Machine-learning estimates, not calculations

AlN, Ag on interstitial sites carrying total charge 0, wurtzite by ML-estimated HSE06 -> activation energy for migration 0.63 eV